Surrogate-model predictions

cubic niobium(110)/tetragonal zirconium monosulfide (001) junction by surrogate r2SCAN+rVV10 -> interface separation energy 2.5 J/m2
P6/mmm YGa2(10-11) on P42/mnm SnO2(100) by surrogate r2SCAN+rVV10 (remark: this method failed a lab check: work of separation) -> interface separation energy 2.1 J/m2
orthorhombic strontium metatantalate (100)/rhombohedral manganese titanate (01-12) junction by surrogate r2SCAN+rVV10 -> interface separation energy 1.3 J/m2
zirconium(0001)/titanium monoboride (210) (FeB type) stack by surrogate r2SCAN+rVV10 (remark: this method has passed no lab check, and failed one on pairs that react) -> work of interfacial separation per unit area 3.8 J/m2